ML-r²SCAN predicts that Ni$_3$Zn$_2$ (#12) has a fraction of incident sunlight absorbed by an opaque specimen of 34.9 %.
ML-r²SCAN predicts that SrPt$_4$Si$_4$ (#97) has a fraction of incident sunlight absorbed by an opaque specimen of 57.1 %.
ML-r²SCAN predicts that TiAuRe11 (C2/m) has a fraction of incident sunlight absorbed by an opaque specimen of 36.0 %.
ML-r²SCAN gives Ag6Sn2Ge (P-62m) a fraction of incident sunlight absorbed by an opaque specimen of 27.7 %.
ML-r²SCAN predicts that MgPt$_2$CuZn$_4$ (#166) has a fraction of incident sunlight absorbed by an opaque specimen of 24.7 %.
ML-r²SCAN gives Ag$_3$Au$_4$Zn$_2$ (#12) a fraction of incident sunlight absorbed by an opaque specimen of 16.8 %.
ML-r²SCAN predicts that SrYNi$_4$Sb$_2$ (#187) has a fraction of incident sunlight absorbed by an opaque specimen of 47.2 %.
ML-r²SCAN gives MgAl$_{20}$Zn$_7$Sn$_3$ (#15) a fraction of incident sunlight absorbed by an opaque specimen of 14.1 %.
ML-r²SCAN gives W$_{23}$Re$_3$GeAs (#99) a fraction of incident sunlight absorbed by an opaque specimen of 38.8 %.
ML-r²SCAN gives La$_5$NO$_4$ (#87) a fraction of incident sunlight absorbed by an opaque specimen of 28.4 %.
ML-r²SCAN predicts that YBe$_2$ (#129) has a fraction of incident sunlight absorbed by an opaque specimen of 39.9 %.
ML-r²SCAN predicts that Ru2ZrZn (Fm-3m) has a fraction of incident sunlight absorbed by an opaque specimen of 40.4 %.
ML-r²SCAN gives ScMgB (#46) a fraction of incident sunlight absorbed by an opaque specimen of 38.9 %.
ML-r²SCAN predicts that Mg8Pd35Pt2W3 (P42mc) has a fraction of incident sunlight absorbed by an opaque specimen of 33.1 %.
ML-r²SCAN gives Sc$_6$La$_3$O$_2$S (#12) a fraction of incident sunlight absorbed by an opaque specimen of 42.7 %.
ML-r2SCAN+rVV10 gives CuMo$_6$Rh$_6$ (#12) a fraction of incident sunlight absorbed by an opaque specimen of 30.4 %.
ML-r²SCAN gives SrCa$_3$Zr$_3$Zn$_3$B$_3$Rh$_5$ (#156) a fraction of incident sunlight absorbed by an opaque specimen of 46.5 %.
ML-r²SCAN predicts that Zn$_8$Sb (#139) has a fraction of incident sunlight absorbed by an opaque specimen of 13.1 %.
ML-r²SCAN predicts that Ni5Be4Zn (R-3m) has a fraction of incident sunlight absorbed by an opaque specimen of 37.8 %.
ML-r²SCAN gives HfZr$_2$Ga (#123) a fraction of incident sunlight absorbed by an opaque specimen of 37.8 %.
ML-r²SCAN predicts that Nb$_3$Te$_6$Pd$_2$Pt (#160) has a fraction of incident sunlight absorbed by an opaque specimen of 56.8 %.
ML-r²SCAN gives BaPt$_3$Si (#74) a fraction of incident sunlight absorbed by an opaque specimen of 45.6 %.
ML-r²SCAN gives YScGa (#62) a fraction of incident sunlight absorbed by an opaque specimen of 47.6 %.
ML-r²SCAN gives CuAu$_4$Zn$_5$ (#123) a fraction of incident sunlight absorbed by an opaque specimen of 18.0 %.